Approximate values from a learned model (not simulated directly)

Formula; Symmetry; System; Theory; Remark; Result
rhombohedral Cs3As4P3; R3; arsenic-on-phosphorus antisite; ML-r²SCAN+rVV10 with HSE06 band edges; further charges may be stable; (0/+) level relative to the valence band maximum 0.15 eV
Ta11Mn4; P42/mnm; (001) surface; ML-r²SCAN; -; surface energy γ 2.97 J m⁻²
triclinic Mg2(SeO3)(SeO4); P-1; -; ML-r²SCAN; -; hole effective mass mh* 6.8 m_0
cubic Laves phase ScCo2; -; -; ML-r²SCAN; -; ħω_p 3.74 eV
Nb(110) on ZnAl2O4(001) (spinel structure); -; -; ML-r²SCAN+rVV10; this method failed a lab check; work of interfacial separation per unit area 1.43 J m⁻²
amorphous Si32Te68; -; -; an ML model of a learned potential; -; ρ_mass 4.27 g/cm^3
orthorhombic calcium yttrium oxide Ca5Y2O8; Immm; -; ML-r²SCAN; -; modulus of rigidity 73 GPa
monoclinic indium manganese tin bromide In2Mn2SnBr6; C2/m; -; ML-r²SCAN+rVV10; -; electron effective mass 0.69 m_0
Ni7GaBi2As2; I4/mmm; -; ML-r²SCAN; -; predicted band gap 0.00 eV
orthorhombic actinium manganese indium oxide AcMnInO5(010); Pbam; -; ML-r²SCAN+U; -; surface energy γ 1.25 J m⁻²
tetragonal SrSiAu2Zn; I-4m2; -; ML-r²SCAN; -; predicted band gap 0.00 eV
amorphous Ta57Sr24Fe19 oxide; -; -; ML-r²SCAN+rVV10; a learned potential made the glass; E-modulus 78 GPa
ScRh on Cd2SeTe(001); -; -; ML-r²SCAN; -; interfacial energy per unit area (γ_int) 0.10 J m⁻²
non-crystalline Al0.55Si0.45O0.58N0.77; -; -; ML-r²SCAN+rVV10; a learned potential made the glass; mass density ρm 3.02 g/cm^3
triclinic Fe3Co2As5P5; P-1; -; ML-r²SCAN and HSE06; -; static dielectric constant 29.6
triclinic C20H40CuTa6O8; P-1; -; ML-r²SCAN+rVV10; -; electron effective mass 19.8 m_0
monolayer SnO on Ir(110); -; -; ML-r²SCAN+rVV10; -; unrelaxed work of adhesion 2.95 J m⁻²
tetragonal rubidium scandium telluride RbScTe4; P4/nbm; -; ML-r²SCAN+rVV10; -; hole effective mass mh* 0.37 m_0
non-crystalline TiO2–Al2O3–SrO (65.9 mol% TiO2, 15.6 mol% Al2O3, 18.5 mol% SrO); -; -; ML-HSE06; a learned potential made the glass; predicted band gap including tail states 4.33 eV
tetragonal Li8Te2SeS; I4/mmm; -; ML-r²SCAN; -; predicted band gap 3.01 eV
Y5Cu2Ga; I4/mcm; -; ML-r²SCAN; -; bulk resistivity at room temperature 154 μΩ·cm
SrO_x-inserted amorphous SiO2/HfO2; -; -; ML-r²SCAN; "a learned potential made the glass; this method failed a lab check; the HfO2 is largely crystalline"; threshold voltage shift ΔVth -1.148 V
SrPS4; P-1; -; ML-r²SCAN; -; electron effective mass 1.76 m_0
tetragonal CoRhIr2 intermetallic; I-4m2; -; ML-r²SCAN; -; bulk elastic modulus 299 GPa
film of Au3In on GaN(000-1); -; -; ML-r²SCAN with HSE06 band edges; this method failed a lab check; electron injection barrier 1.98 eV
orthorhombic gallium aluminum nitride GaAl4N5; Cmc21; at 300 K; ML-r²SCAN; -; kL (no isotope scattering) 122 W/(m K)
cubic ZrO2(110)/Ba2ZnN2(001) heterojunction; -; -; ML-r²SCAN+rVV10 with HSE06 band edges; -; valence band offset ΔEv (positive if lower in Ba2ZnN2) -2.64 eV
single-layer PbI2/Ni(111); -; -; ML-r²SCAN+rVV10 with HSE06 band edges; this method failed a lab check; electron injection barrier -0.09 eV
tetragonal Te2AgBe2(221); P4/mbm; -; ML-r²SCAN; -; surface energy γ 0.25 J m⁻²
trigonal SrLa4In3GaGe3; P3m1; -; ML-r²SCAN; -; ħω_p 1.89 eV
In0.6875Ga0.3125As0.5625P0.4375/MgS1−xSex (x = 0.875) heterojunction (substrate: InAs(110)); -; -; ML-HSE06+SOC; this method failed a lab check; valence band offset ΔEv (positive if lower in MgS0.125Se0.875) 1.68 eV
Hf3Si2S; Pmmn; -; ML-HSE06; -; predicted band gap 0.00 eV